Machine-learning estimates, not calculations

According to ML-predicted r2SCAN+rVV10, Fm-3m HgF2(100) on R3c LiNbO3(11-20) has an interfacial work of separation of 1.86 J m⁻².

According to ML-predicted r2SCAN+rVV10, a Hf(0001)/MgAg(100) stack has an interfacial work of separation of 2.74 J m⁻².

At the ML-predicted r2SCAN+rVV10 level, Na(110) on MoB(112) (remark: this method has passed no lab check, and failed one on pairs that react) shows an interfacial work of separation of 1.47 J m⁻².

At the ML-predicted r2SCAN+rVV10 level, a hexagonal Co(101̄0)/Hf₂Te(001) stack shows an interfacial work of separation of 2.09 J m⁻².